Crystal	Space group	Method	Remark	Maximum zone-center phonon frequency (no LO-TO splitting) [cm^-1]
CuF8FeP	C2/c, #15	ML-r²SCAN+rVV10	without LO-TO splitting	847
Al4BaCa2Fe2O12	P6_3, #173	ML-HSE06	without LO-TO splitting	932
K2O9Si3Th	P6_3/m, #176	ML-r2SCAN	without LO-TO splitting	1138
Ag2Al2Cu6S4Se3	P1, #1	ML-r2SCAN	without LO-TO splitting	428
O9Sn4V2	P2_1/c, #14	ML-r2SCAN	without LO-TO splitting	846
CeFeO3	P-31m, #162	ML-r2SCAN	without LO-TO splitting	575
Pd2Y3	R-3, #148	ML-r2SCAN	without LO-TO splitting	170
O7Pb2Si2Zn	C2/c, #15	ML-r²SCAN+rVV10	without LO-TO splitting	1005
FePGe	P21/c	ML-r2SCAN	without LO-TO splitting	420
Sc4SbTeAs	Imm2	ML-r2SCAN	without LO-TO splitting	268
LiTeO2(PO4)·4H2O	P4/n, #85	ML-r²SCAN+rVV10	without LO-TO splitting	3661
Bi4MnSe7	Cm, #8	ML-r²SCAN+rVV10	without LO-TO splitting	204